Machine-learning estimates, not calculations

Task: estimate the ML-estimated HSE06 result for As on O moving with a neighbouring V_O [-1] in Al2O3 (θ-phase).
Answer: energy barrier for diffusion (excluding formation) 4.32 eV

Q: What does ML-predicted r2SCAN give for Au(i)^+1 in zinc-blende ZnTe?
A: The kinetic barrier to long-range diffusion is 0.38 eV.